Estimates, from a fitted model

# ML-estimated atomic volume [Å³]; ML-estimated highest phonon frequency [cm^-1]; ML-estimated Vickers hardness H_V [gigapascals]; ML-estimated room-temperature thermal conductivity [W/(m K)]
Mn₀.₆Pt₀.₄B (#62) 9.5 758 12.5 13.1
BaBi₂O₄ 19.1 641 2.69 1.63
Li₄Nd₃O₄ 15.7 546 3.88 21.7
H5PdAg4SO3F3 (R-3) 12.6 1924 1.37 0.67
YCd₂S₂(PS₄) 22 547 2.76 1.00
Ba₂ZnC₂Se₂O₂ 21 1514 3.22 1.58
Rb₃LaH₆ 22 1136 1.57 1.81
K₇Ag₅Se₆ (#60) 29 189 0.58 1.05
SbH10C2As4NBr2 15.2 2459 1.19 1.11
Ag2ZnH16C8N8 10.6 3219 1.48 1.38
Nd₃FeIr₈Ge₆ 17.0 292 8.7 6.3
Gd₆FeAs₂Se₆F₁₈ 17.6 566 2.90 1.38
K3Cr3Ni2O9F7 14.4 957 2.95 1.88
S4CCl2 24 1328 0.82 1.50
C₈H₅NiZr₃Se₂ 13.4 2753 4.19 4.35
Eu5Sn2.91Ge0.09S12 24 349 2.46 1.26
CaY₂Ge₃O₁₀ 13.2 874 8.0 2.60
Ba₂LuReO₆ 14.3 743 10.1 3.17
Rb₆Mn₂CdTe₆ 40 195 0.75 0.75
Ge(Sr2S3)2 (Cc) 25 396 3.36 1.04
La₉Re₄Ag₆P₁₄ 21 347 5.0 4.30
Li2Cu2TeO6 10.5 740 5.2 3.28
HoAl2C4Cl7O4 (P-1) 23 1601 1.92 1.93
Ba2GdTaO6 15.3 774 6.6 2.83
CdEr₂CoS₅ 22 359 3.53 1.74
BaCrTeO₆ (#163) 14.6 757 6.1 3.36
CeTl₂ 28 118 1.14 6.7
Rb2MnV2O7 17.6 957 3.27 1.45
Pr₆Se₅Sr₆Zn₃ (#81) 31 171 2.14 0.74
Zn₀.₉₅Ni₀.₀₅PdPO₄F (#1) 12.2 1134 6.3 3.23
Cu₃₁Ge₁₂ 12.8 237 5.4 63
Ag2Hg3S4 23 351 0.85 0.466